Surrogate-model predictions

estimated r²SCAN+rVV10 gives I4/mcm Hf2Ge(112) on P63/mmc Cd(0001) a work of separation per unit area of 2.11 J/m^2.

estimated r²SCAN+rVV10 gives a cubic ZnS (110)/tetragonal CuAlSe₂ (110) stack a work of separation per unit area of 1.25 J/m^2.

estimated r²SCAN+rVV10 gives an orthorhombic TaNi₃ (010)/cubic SrF₂ (111) stack (remark: this method failed a lab check: work of separation) a work of separation per unit area of 0.93 J/m^2.

estimated r²SCAN+rVV10 gives a tetragonal Co₂B (110)/hexagonal ScTe (101̄0) stack a work of separation per unit area of 2.5 J/m^2.